A fitted model's guesses for possibly hypothetical materials:

We ran ML-r²SCAN+rVV10 with HSE06 band edges on 4H SiC(10-10) on I-42d CuGaS2(101) and found that its valence band step from CuGaS₂ to SiC is -0.57 eV. We ran ML-r²SCAN+rVV10 with HSE06 band edges on monoclinic In₂Ge₂O₇(010) with a trigonal Ge₂Sb₂Te₅(0001) overlayer and found that its valence band step from In₂Ge₂O₇ to Ge₂Sb₂Te₅ is 2.69 eV.